Predictions of a model fitted to DFT:

With ML-r2SCAN+rVV10, we obtain for Sn(100) [I41/amd] on a KLaO2(10-14) [R-3m] substrate, fit 3 (remark: this method failed a lab check) a work of separation of 0.62 J/m².